# Learned estimates of DFT results for known or invented materials (not simulated directly)

Calculations on amorphous Y77Si23 oxide with an ML model of a learned potential yield a ρ of 4.62 g cm⁻³.

With ML-r2SCAN, we obtain for Al2Co2IrPtTi2 [P-4m2, tetragonal] a formation energy from the elements of -0.87 eV/atom.

Calculations on O6RbSbSe [P312, trigonal] with ML-r2SCAN yield an average lattice thermal conductivity κL at 300 K without isotope scattering (Boltzmann transport equation, r2SCAN) of 6.4 W/m·K.

With ML-r2SCAN, we obtain for ErAu2 on BeTe(110) an interfacial energy σ of 0.13 J/m2.

With ML-r2SCAN, we obtain for the (201) surface of BaAl2Te4 [P4/nbm] an ionisation energy of 5.44 eV.

With ML-r2SCAN, we obtain for the (021) surface of CPt3Sc2 [Fmmm, orthorhombic] a surface formation energy of 1.49 J/m2.

Calculations on a film of cubic LaMg(100) on rhombohedral CuInO2(11-20) with ML-r2SCAN+rVV10 (remark: this method failed a lab check) yield a work of separation per unit area of 3.34 J/m2.

Calculations on S incorporated on the P sublattice (S_P) in P4Ru [P-1, triclinic] with ML-HSE06 (remark: further charges may be stable) yield an ε(+1/0) − Ev of 1.77 eV.

Calculations on Zn vacancy in Zn3TiO5 [Pmn21] with ML-HSE06 (remark: further charges may be stable) yield an ε(+1/0) − Ev of 0.53 eV.

With ML-r2SCAN, we obtain for C6CuIn2K3Pd2 [P2_1, monoclinic] a K0 of 43.8 GPa.

With ML-r2SCAN, we obtain for Ga4Ir3La2Ru [P-4m2, tetragonal] an elastic shear modulus of 35.3 GPa.

With ML-r2SCAN+rVV10, without spin-orbit coupling, averaged at 300 K, over all directions, we obtain for AuGeSe3 [P21/c] a mean hole effective mass mh* of 1.07 m0.

Calculations on Al5O6(IrO3) [Cmc21] with ML-r2SCAN (remark: without LO-TO splitting) yield a top zone-centre optical mode of 967 1/cm.

Calculations on GaNbO6W [P2_1, monoclinic] (temperature: 300 K) with ML-r2SCAN yield a phonon thermal conductivity of the isotopically pure crystal of 3.9 W/m·K.

With ML-HSE06 + spin-orbit coupling, we obtain for Ga0.1875In0.8125As/AlSb0.125As0.875 on a (110) MgS0.625Se0.375 substrate (remark: this method failed a lab check) a CBM of AlAs0.875Sb0.125 relative to In0.8125Ga0.1875As of 0.70 eV.

With ML-r2SCAN with HSE06 band edges, we obtain for Li incorporated on the Cd sublattice (Li_Cd) in CdSTe3Y2 [P1, triclinic] (remark: further charges may be stable) an acceptor ionization energy (0/-1) of 0.04 eV.

Calculations on AlCdSbTe [P2_1/c, monoclinic] with ML-r2SCAN yield a me* of 0.132 m0.

Calculations on the (001) surface of O6Sb2Sn [P-1, triclinic] with ML-r2SCAN+rVV10 yield a surface formation energy of 0.53 J/m2.

Calculations on TiSi-terminated Ti5Si3(10−11) with an Ir(111) overlayer with ML-r2SCAN+rVV10 (remark: this method failed a lab check) yield an interface separation energy of 4.95 J/m2.

Calculations on AlC4Hf6 [R-3m, rhombohedral] with ML-r2SCAN yield a bulk resistivity at room temperature of 30.6 μΩ cm.

Calculations on Li2SSe3Y2 [Cm, monoclinic] with ML-r2SCAN yield an optical permittivity ε_opt of 5.84.

Calculations on ScTaCo4Al2 [I41/amd] with ML-r2SCAN yield a predicted band gap of 0.00 eV.

With ML-HSE06 + spin-orbit coupling, we obtain for GaSb0.875As0.125/In0.3125Ga0.6875As0.25Sb0.75 on a (001) InP substrate (remark: this method failed a lab check) a CBM of In0.3125Ga0.6875As0.25Sb0.75 relative to GaAs0.125Sb0.875 of -0.27 eV.

Calculations on the Cr3Si/AlGaN2(0001) interface with ML-r2SCAN yield an interfacial energy σ of 2.24 J/m2.

With ML-r2SCAN, we obtain for Ir3Au on an amorphous Al2O3 substrate (remark: a learned potential made the glass; this method failed a lab check) an EWF of 4.95 eV.

Calculations on amorphous La0.7B0.3O1.09N0.27/InP with ML-r2SCAN with hybrid band edges (remark: a learned potential made the glass; this method failed a lab check) yield a CBM of La0.7B0.3O1.09N0.27 relative to InP of 2.38 eV.

Calculations on a neutral Te monovacancy (V_Te) in BiScSe4Te3 [P-3m1, trigonal] (Te-rich growth conditions) with ML-r2SCAN+rVV10 yield an E_f of 1.23 eV.

With ML-r2SCAN+rVV10 with HSE06 band edges, we obtain for cubic PtAs2(100)/tetragonal ZrO2(101) a VBM of PtAs2 relative to ZrO2 of 3.35 eV.

With ML-PBEsol, we obtain for the (11-20) surface of GaY2Zn16 [R3m, rhombohedral] a WF of 4.24 eV.

Calculations on Ag6Mg2PdTi6Zn4 [R-3m, rhombohedral] with ML-r2SCAN yield an intraband plasma frequency of 2.39 eV.

Calculations on Sr0.5Pb0.5ZrO3/PbSnO3 on BaTi0.25Ge0.75O3(001) with an ML model of a dielectric-dependent hybrid + spin-orbit coupling (remark: this method failed a lab check) yield a VBM of Sr0.5Pb0.5ZrO3 relative to PbSnO3 of 0.52 eV.

Calculations on Au5C3Zr4 [C222_1, orthorhombic] with ML-r2SCAN yield an elastic shear modulus of 66 GPa.